Rough figures, taken from calculations and perturbed at random

According to approximate HSE06, O substituting for C directly beside the S_C substitutional defect in 4H-SiC (remark: O_C–S_C(+4) may not be converged) has a complex binding energy for total charge +4 of -1.67 eV. According to approximate HSE06, the Y_Al-V_Al pair in α-Al2O3 in R-3c (remark: Y_Al–v_Al can rearrange into a lower defect; v_Al can rearrange into a lower defect) has a binding energy (positive if they attract) (Y_Al(0) + v_Al(0) → Y_Al–v_Al(0)) of 0.5 eV. At the approximate HSE06 level, mobile interstitial Zn, q = +2 in YF3 (orthorhombic) shows a long-range migration barrier (along [0 1 0]) of 1.22 eV. According to approximate HSE06, C in place of one O atom beside Be on the Ga site in β-Ga2O3 has a pair binding energy at total charge +3 of 2.05 eV.